ZrO2-La2O3-TiO2-Y2O3 glass (molar ratio 43.2:16.7:33.3:6.8) by ML-r2SCAN+rVV10 (remark: a learned potential made the glass) -> formation energy relative to the pure elements -3.66 eV per atom
Te64Ag25Sb11 glass by ML-r2SCAN+rVV10 (remark: a learned potential made the glass) -> formation energy relative to the pure elements 0.03 eV per atom